{"formula": "K2GeF6", "sg": "P-3m1", "case": "Zn on Ge's site", "xc": "ML-r²SCAN with HSE06 band edges", "remark": "further charges may be stable", "trap level E_t − E_v (−/0) [eV]": 3.7}
{"formula": "Ag2MgGeO4", "sg": "I-4", "case": "Li on Mg's site", "xc": "ML-r²SCAN with HSE06 band edges", "remark": "further charges may be stable", "trap level E_t − E_v (−/0) [eV]": 1.1}
{"formula": "Ba3V2O8", "sg": "R-3m", "case": "interstitial H", "xc": "ML-r²SCAN with HSE06 band edges", "remark": "further charges may be stable", "trap level E_t − E_v (−/0) [eV]": 4.7}
{"formula": "zinc germanium arsenide (ZnGeAs2)", "sg": "I-42d", "case": "As_i", "xc": "ML-r²SCAN with HSE06 band edges", "remark": "further charges may be stable", "trap level E_t − E_v (−/0) [eV]": 0.8}
{"formula": "Cu2CdGeS4", "sg": "Pmn21", "case": "Sb on Ge's site", "xc": "ML-hybrid DFT (HSE06)", "remark": "further charges may be stable", "trap level E_t − E_v (−/0) [eV]": 1.3}
{"formula": "Ge(IO3)4", "sg": "P-1", "case": "V_Ge", "xc": "ML-hybrid DFT (HSE06)", "remark": "further charges may be stable", "trap level E_t − E_v (−/0) [eV]": 1.7}
{"formula": "Ruddlesden-Popper K3Zn2F7", "case": "Cr_F", "xc": "ML-r²SCAN with HSE06 band edges", "remark": "further charges may be stable", "trap level E_t − E_v (−/0) [eV]": 4.9}
{"formula": "SrAu2O4", "sg": "I4_1/a", "case": "V_Au", "xc": "ML-r²SCAN with HSE06 band edges", "remark": "further charges may be stable", "trap level E_t − E_v (−/0) [eV]": 1.8}
{"formula": "Ba2V4Te3O18", "sg": "C2/c", "case": "O_Te", "xc": "ML-r²SCAN with HSE06 band edges", "remark": "further charges may be stable", "trap level E_t − E_v (−/0) [eV]": 1.8}
{"formula": "K3AgSn2O6", "sg": "P2_1", "case": "V_Ag", "xc": "ML-hybrid DFT (HSE06)", "remark": "further charges may be stable", "trap level E_t − E_v (−/0) [eV]": 0.8}
{"formula": "BaGa2Ge2O8", "sg": "P21/c", "case": "Mg on Ga's site", "xc": "ML-r²SCAN with HSE06 band edges", "remark": "further charges may be stable", "trap level E_t − E_v (−/0) [eV]": 2.0}
{"formula": "gallium tantalate (GaTaO4)", "sg": "I4_1md", "case": "Ta_i", "xc": "ML-hybrid DFT (HSE06)", "remark": "further charges may be stable", "trap level E_t − E_v (−/0) [eV]": 4.0}
{"formula": "MgGa2Se2S2", "sg": "R-3m", "case": "Br_S", "xc": "ML-DD-RSH-CAM", "remark": "further charges may be stable", "trap level E_t − E_v (−/0) [eV]": 2.7}
{"formula": "germanium(IV) nitride (Ge3N4)", "sg": "Fd-3m", "case": "Ga_Ge", "xc": "ML-r²SCAN with HSE06 band edges", "remark": "further charges may be stable", "trap level E_t − E_v (−/0) [eV]": 0.4}
{"formula": "Cu2CdGeSe2S2", "sg": "Fmm2", "case": "V_Cd", "xc": "ML-r²SCAN with HSE06 band edges", "remark": "further charges may be stable", "trap level E_t − E_v (−/0) [eV]": 0.0}
{"formula": "SrLa2Np2O9", "sg": "Cmc2_1", "case": "V_Np", "xc": "ML-DD-RSH-CAM", "remark": "further charges may be stable", "trap level E_t − E_v (−/0) [eV]": 2.1}